Machine-learning estimates, not calculations

{"compound": "monoclinic HfO2", "system": "nearest-neighbour pair of B occupying one Hf site and substitutional Se on the O site", "method": "ML-predicted HSE06", "binding energy with pair and constituents neutral [eV]": 3.05}
{"compound": "ZrSiO4", "space_group": "I41/amd", "system": "Cd on Zr's site next to interstitial Cl", "method": "surrogate HSE06", "binding energy associated with Cd_Zr(-2) + Cl_i(-1) → Cd_Zr–Cl_i(-3) [eV]": -0.21}
{"compound": "Sc2O3", "system": "+4 state of diffusing Zr interstitials, bixbyite", "method": "surrogate r2SCAN", "rate-limiting migration barrier [eV]": 2.26}
{"compound": "4H-SiC", "system": "Pd on the Si site beside substitutional Al on the Si sublattice", "method": "estimated HSE06", "binding energy (attraction positive) for Al_Si(-1) + Pd_Si(0) → Al_Si–Pd_Si(-1) [eV]": 0.06}
{"compound": "BN", "system": "-2 state of Ge_B–V_B pair, zinc-blende", "method": "ML-estimated r2SCAN", "migration enthalpy [eV]": 3.56}
{"compound": "beta-Si3N4", "space_group": "P63/m", "system": "substitutional Si on the N site immediately neighbouring Te on the N sublattice", "method": "estimated HSE06", "reaction energy gain for Si_N(+1) + Te_N(+2) → Si_N–Te_N(+3) [eV]": -0.21}
{"compound": "wurtzite ZnO", "system": "C on Zn's site next to interstitial Zn", "method": "ML-estimated HSE06", "remark": "shallow levels aren't counted", "+2/+1 thermodynamic level (from VBM) [eV]": 2.19}
{"compound": "α-Al2O3", "system": "S in place of one O atom beside a B_Al substitution", "method": "ML-estimated HSE06", "binding energy (positive if they attract) (B_Al(+1) + S_O(+3) → B_Al–S_O(+4)) [eV]": 2.63}
{"compound": "quartz (SiO2)", "space_group": "P3221", "system": "silicon vacancy beside a B_Si substitution", "method": "ML-predicted HSE06", "remark": "shallow levels aren't counted", "0/-1 thermodynamic level (from VBM) [eV]": 2.63}
{"compound": "β-Ga2O3", "system": "Be in place of one Ga atom paired with La replacing a Ga atom", "method": "ML-HSE06", "binding energy for Be_Ga(0) + La_Ga(0) → Be_Ga–La_Ga(0) [eV]": 0.61}
{"compound": "bulk 2H-MoS2", "system": "nearest-neighbor pair of an extra, interstitial nickel atom and a Sn_Mo substitution", "method": "surrogate HSE06", "charge-neutral pair binding energy [eV]": 1.33}
{"compound": "wurtzite AlN", "system": "Ca_Al substitution next to P on the N site", "method": "ML-estimated HSE06", "energy lowering upon pairing, Ca_Al(+1) + P_N(+2) → Ca_Al–P_N(+3) [eV]": 2.29}